In on AlAs(110)
functional: ML-r²SCAN
interface energy: 0.49 J/m²

Ac5P4H (C2/m)
functional: ML-r²SCAN
estimated band gap: 0.00 eV